Values estimated by a neural network for known or invented materials:

ML-r²SCAN+rVV10 run on K4Te7S (P1) finished: E_f = -0.72 eV/atom
ML-r²SCAN run on tetragonal SrAl2InGe4S2 (No. 107) finished: ω_p = 3.82 eV
ML-r²SCAN+rVV10 run on triclinic Cu3ZrTeI5 (No. 1) finished: hole effective mass m_h* = 1.30 m₀
ML-r²SCAN+rVV10 run on trigonal MgI2 (01-11) grown on fcc Th (111) (remark: this method failed a lab check) finished: W_sep = 0.85 J/m²
ML-r²SCAN run on rhombohedral zirconium tin oxide (Zr26SnO54) (No. 166), at 300 K finished: phonon thermal conductivity of the isotopically pure crystal = 4.1 W/(m·K)
ML-r²SCAN+rVV10 run on monoclinic Hf3O5(OH)2 (No. 12) finished: hole effective mass m_h* = 4.1 m₀
ML-r²SCAN run on hexagonal HfTiCN(10-10) slab (No. 189) finished: WF = 3.34 eV
ML-r²SCAN run on Na2Ni3O5 (P-1), Mg on Na's site (remark: further charges may be stable) finished: (0/-) charge transition level above the VBM = 1.75 eV
ML-r²SCAN run on W2ReRh3 (P2/c) finished: estimated bandgap energy = 0.00 eV
ML-r²SCAN+D3 run on amorphous As46Si8Ge7Se39 (remark: a learned potential made the glass) finished: formation energy E_f = -0.06 eV/atom
ML-HSE run on orthorhombic copper cadmium oxide (Cu2Cd2O5) (No. 43) finished: estimated bandgap energy = 1.80 eV
ML-r²SCAN run on cubic Y6Ca23Zn intermetallic (No. 225) finished: ω_p = 1.52 eV
ML-HSE run on tetragonal tin ruthenium tungsten oxide (Sn7Ru3W3O25) (No. 111), chlorine on the oxygen site (Cl_O) (remark: further charges may be stable) finished: (+/0) charge transition level above the VBM = 1.15 eV
ML-r²SCAN+rVV10 run on amorphous Si67H24C9 (2.216 g/cm3) (remark: a learned potential made the glass) finished: elastic modulus (E) = 98 GPa
ML-r²SCAN run on TcTi deposited on a-SiO2 (remark: a learned potential made the glass; this method failed a lab check) finished: gate electrode EWF = 3.94 eV
ML-HSE run on hexagonal ordered Ba1.2Ca0.8Si (No. 194), lithium interstitial defect (Li_i) (remark: further charges may be stable) finished: (+/0) charge transition level above the VBM = 0.41 eV